Neural-network predictions.

We ran ML-r²SCAN+rVV10 with HSE06 band edges on W2C (101) on top of SrSiO3 (10-1) (remark: this method failed a lab check) and found that its n-SBH is 1.7 eV.